Surrogate-model predictions

[surrogate r2SCAN+rVV10] Pnma TiB(101) on Cmcm HfGe2(010): work of separation = 3.94 J/m²